According to ML-r2SCAN, glassy Co0.5Nb0.14B0.36 (remark: a learned potential made the glass) has a density (d) of 7.96 g/cm³.
At the ML-r²SCAN+rVV10 level, Ti0.5W0.23Zr0.17Ba0.1O2.13 glass (remark: a learned potential made the glass) shows a density (d) of 5.10 g/cm³.
At the ML-r²SCAN+rVV10 level, HfAlOxNy glass (Hf:Al = 67:33, O:N = 78:22) (remark: a learned potential made the glass) shows a density (d) of 8.06 g/cm³.
At the ML-r²SCAN+rVV10 level, amorphous Ge17Si5Se37Te41 (remark: a learned potential made the glass) shows a density (d) of 4.73 g/cm³.
According to ML-r²SCAN+rVV10, amorphous Ti84Pb16 oxide (remark: a learned potential made the glass) has a density (d) of 4.88 g/cm³.
According to ML-r²SCAN+rVV10, amorphous Hf59Pd41 oxynitride with 41% N (remark: a learned potential made the glass) has a density (d) of 8.79 g/cm³.
At the ML-r²SCAN+rVV10 level, amorphous Zn54Zr28S18 oxide (remark: a learned potential made the glass) shows a density (d) of 4.93 g/cm³.
At the ML-r²SCAN+rVV10 level, Si0.65Na0.23Ba0.12O1.535 glass (remark: a learned potential made the glass) shows a density (d) of 2.83 g/cm³.